Approximate values from a learned model (not first-principles results)

Formula  Space group  System  Functional  Remark  Result
Sc₆Ga₅Ag intermetallic  Cmmm, No. 65  -  ML-r2SCAN  -  shear modulus 36 GPa
Sn2TeS6  C2/m  interstitial Sn, in the growth that favours it most  ML-r2SCAN+rVV10 with HSE06 band edges  further charges may be stable  formation energy with Fermi level in mid gap 0.1 eV